Estimated by a model fitted to DFT

According to ML-HSE06, the W–S complex (W(Ge)–S(O)) in tetragonal GeO2 has a complex binding energy for neutral pair from neutral constituents (> 0 is attractive) of 0.31 eV.
At the ML-HSE06 level, the vacancy–Mg complex (V(Ga)–Mg(Ga)) in 3C-GaP shows a complex binding energy for (Mg(Ga)–V(Ga))²⁻ formed from Mg(Ga)⁻ + V(Ga)⁻ (> 0 is attractive) of 0.03 eV.
At the estimated HSE06 level, the K–Y complex (K(i)–Y(Al)) in w-AlN shows a complex binding energy for neutral pair from neutral constituents (> 0 is attractive) of 0.29 eV.
At the ML-HSE06 level, the W–Ba complex (W(Si)–Ba(Si)) in zircon-type HfSiO4 shows a complex binding energy for n-type limit, E_F = E_c (> 0 is attractive) of -1.54 eV.
At the ML-predicted r2SCAN level, Pd(i) migration in bixbyite Sc2O3 in Ia-3, #206 (+4 charge state) shows a migration barrier of 2.2 eV.
According to estimated HSE06, V(Si)-mediated Bi(Si) diffusion in 3C-SiC in F-43m, #216 (-2 charge state) has a migration barrier of 3.85 eV.
At the ML-HSE06 level, Cd(i) migration in β-Si3N4 in P63/m, #176 (+2 charge state) shows a migration barrier of 0.08 eV.
At the ML-predicted HSE06 level, the Hf–As complex (Hf(Al)–As(O)) in α-Al2O3 (remark: shallow levels aren't counted) shows a transition level ε(-/2-) measured from the VBM of 7.43 eV.
According to estimated HSE06, the Mn–N complex (Mn(i)–N(Si)) in Si-I (remark: shallow levels aren't counted) has a transition level ε(+/0) measured from the VBM of 0.54 eV.
At the surrogate HSE06 level, the Nb–N complex (Nb(Si)–N(O)) in α-quartz SiO2 (remark: shallow levels aren't counted) shows a transition level ε(-/2-) measured from the VBM of 7.22 eV.
At the surrogate HSE06 level, the Sn–C complex (Sn(La)–C(O)) in A-La2O3 shows a complex binding energy for (C(O)–Sn(La))⁻ formed from C(O)²⁻ + Sn(La)⁺ (> 0 is attractive) of 1.91 eV.
According to estimated r2SCAN, Mo(i) migration in wurtzite ZnO in P63mc, #186 (+2 charge state) has a migration barrier of 1.09 eV.
At the ML-predicted r2SCAN level, Zn(i) migration in cuprite Cu2O in Pn-3m, #224 (+2 charge state) shows a migration barrier of 0.34 eV.
At the surrogate HSE06 level, the Zr–W complex (Zr(Hf)–W(Hf)) in polar orthorhombic HfO2 in Pca21, #29 (remark: shallow levels aren't counted) shows a transition level ε(+/0) measured from the VBM of 3.46 eV.
According to ML-HSE06, the Ni–vacancy complex (Ni(i)–V(O)) in cubic Y2O3 (remark: shallow levels aren't counted) has a transition level ε(4+/3+) measured from the VBM of 1.04 eV.
According to ML-HSE06, the Ta–Na complex (Ta(Ca)–Na(Ca)) in cubic CaF2 in Fm-3m, #225 (remark: shallow levels aren't counted) has a transition level ε(2-/3-) measured from the VBM of 9.34 eV.
According to ML-estimated r2SCAN, Sn(i) migration in zinc blende GaSb in F-43m, #216 (neutral) has a migration barrier of 0.8 eV.
At the estimated HSE06 level, the Ta–Ta complex (Ta(Ga)–Ta(Ga)) in zinc blende GaAs in F-43m, #216 shows a complex binding energy for (Ta(Ga)–Ta(Ga))³⁺ formed from Ta(Ga)⁺ + Ta(Ga)²⁺ (> 0 is attractive) of -0.46 eV.
At the estimated HSE06 level, the Re–As complex (Re(Zn)–As(Zn)) in zinc blende ZnSe in F-43m, #216 (remark: shallow levels aren't counted) shows a transition level ε(2+/+) measured from the VBM of 1.19 eV.
According to ML-HSE06, B on Ti's site next to Mo on Ti's site in anatase TiO2 in I41/amd has a complex binding energy for neutral pair from neutral constituents (> 0 is attractive) of 2.73 eV.
At the estimated HSE06 level, the Li–Ge complex (Li(i)–Ge(In)) in c-In2O3 shows a complex binding energy for neutral pair from neutral constituents (> 0 is attractive) of -0.17 eV.
At the surrogate HSE06 level, Cd on W's site next to Ti on W's site in 2H-WSe2 in P63/mmc shows a complex binding energy for neutral pair from neutral constituents (> 0 is attractive) of 0.51 eV.
At the surrogate HSE06 level, the O–Al complex (O(i)–Al(Ga)) in wurtzite GaN shows a complex binding energy for (Al(Ga)–O(i))⁺ formed from Al(Ga)⁰ + O(i)⁺ (> 0 is attractive) of 0.27 eV.
At the estimated HSE06 level, the vacancy–Ba complex (V(O)–Ba(Ga)) in monoclinic ZnGaInO4 in P2/m, #10 (compositionally ordered alloy) shows a complex binding energy for (Ba(Ga)–V(O))²⁺ formed from Ba(Ga)⁰ + V(O)²⁺ (> 0 is attractive) of 1.19 eV.
According to estimated HSE06, the O–Mg complex (O(i)–Mg(C)) in cubic diamond (C) has a complex binding energy for (Mg(C)–O(i))⁰ formed from Mg(C)⁰ + O(i)⁰ (> 0 is attractive) of 4 eV.
At the ML-estimated HSE06 level, Na on Zn's site next to Sn on Zn's site in zinc-blende ZnS in F-43m shows a complex binding energy for p-type limit, E_F = E_v (> 0 is attractive) of 0.92 eV.
According to ML-predicted HSE06, the Si–Si complex (Si(Zr)–Si(O)) in monoclinic ZrO2 has a complex binding energy for (Si(O)–Si(Zr))⁶⁺ formed from Si(O)⁶⁺ + Si(Zr)⁰ (> 0 is attractive) of 2.29 eV.
According to estimated HSE06, Si migration by the interstitial mechanism in Ge in Fd-3m (diamond-cubic, charge 0) has a migration barrier of 0.76 eV.
According to ML-HSE06, the Te–In complex (Te(O)–In(Sn)) in α-SnO in P4/nmm, #129 (remark: shallow levels aren't counted) has a transition level ε(+/0) measured from the VBM of 0.16 eV.
According to estimated HSE06, the O–I complex (O(i)–I(P)) in cubic InP in F-43m, #216 has a complex binding energy for neutral pair from neutral constituents (> 0 is attractive) of 0.05 eV.
At the ML-estimated HSE06 level, Cl on S's site next to Zn on Mo's site in 2H-MoS2 in P63/mmc (remark: shallow levels aren't counted) shows a transition level ε(-/2-) measured down from the CBM of 0.51 eV.
At the surrogate HSE06 level, the Sc–Cd complex (Sc(Zr)–Cd(Zr)) in monoclinic ordered Hf0.5Zr0.5O2 in Pc, #7 (compositionally ordered alloy) (remark: shallow levels aren't counted) shows a transition level ε(+/0) measured down from the CBM of 5.02 eV.